Surrogate-model predictions

| Compound | Space group | System | Method | Result |
|---|---|---|---|---|
| wurtzite ZnO | - | extra, interstitial zinc atom beside fluorine on the oxygen site | ML-predicted HSE06 | pair binding energy at total charge +1 -0.36 eV |
| diamond-cubic Ge | Fd-3m | nearest-neighbour pair of Te occupying one Ge site and Se occupying one Ge site | ML-predicted HSE06 | pair binding energy (Se_Ge(+2) + Te_Ge(+2) + 3 e⁻ → Se_Ge–Te_Ge(+1)) 0.42 eV |
| α-GaN | - | complex of carbon replacing a nitrogen atom and interstitial fluorine | estimated HSE06 | energy gain upon C_N(+1) + F_i(+1) → C_N–F_i(+2) 2.68 eV |
| monoclinic HfO2 | P21/c | interstitial Fe next to interstitial Ni | ML-estimated HSE06 | binding energy of the complex formed via Fe_i(+2) + Ni_i(+1) → Fe_i–Ni_i(+3) -0.19 eV |
| diamond cubic Si | Fd-3m | S_Si substitution next to a Fe_i interstitial | estimated HSE06 | binding energy (positive if they attract) (S_Si(+1) + Fe_i(+1) → S_Si–Fe_i(+2)) 0.31 eV |
| β-Ga2O3 | C2/m | substitutional Mg on the Ga sublattice beside substitutional Ag on the Ga sublattice | surrogate HSE06 | binding energy (positive if they attract) (Ag_Ga(-1) + Mg_Ga(-1) → Ag_Ga–Mg_Ga(-2)) -0.2 eV |
| zinc-blende SiGe | - | Cr-on-Ge substitution directly beside an extra O atom between lattice sites, an ordered alloy | ML-predicted HSE06 | binding energy (Fermi level at the valence band's top) 0.53 eV |
| cubic Y2O3 | Ia-3 | B on Y's site next to Nb on Y's site | surrogate HSE06 | fixed-charge binding energy (q = -2) 0.77 eV |
| HfZrO4 | Pc | complex of B at a Zr site and Mg on the Hf site, an ordered alloy | estimated HSE06 | binding energy in the neutral charge state 1.58 eV |
| crystalline InGaZnO4, with Ga and Zn ordered in rows | - | nearest-neighbour configuration of Ba on the Ga sublattice and the Zn interstitial | ML-predicted HSE06 | binding energy in the neutral charge state 3.11 eV |
| tetragonal SrTiO3 | I4/mcm | F_O-Zn_Ti pair | ML-estimated HSE06 | binding energy (positive if they attract) (between neutral defects) 2.79 eV |
| zinc-blende CdTe | F-43m | single Li atom replacing Cd and the K interstitial on neighbouring sites | estimated HSE06 | neutral complex dissociation energy 1.97 eV |
| β-Si3N4 | - | nearest-neighbour pair of O on the N sublattice and the Sr-on-Si substitution | estimated HSE06 | pair binding energy (O_N(-1) + Sr_Si(-2) → O_N–Sr_Si(-3)) 0.22 eV |
| fluorite CaF2 | - | B atom occupying a Ca site paired with P at a Ca site | estimated HSE06 | binding energy (attraction positive) for B_Ca(+1) + P_Ca(-1) → B_Ca–P_Ca(0) 1.89 eV |
| α-Al2O3 | - | complex of a Ta_Al substitution and a Cu_i interstitial | surrogate HSE06 | association energy for Ta_Al(0) + Cu_i(-1) → Ta_Al–Cu_i(-1) 2.12 eV |
| periclase (MgO) | - | B_Mg-Nb_Mg pair | ML-predicted HSE06 | binding energy with the Fermi level at mid-gap 0.07 eV |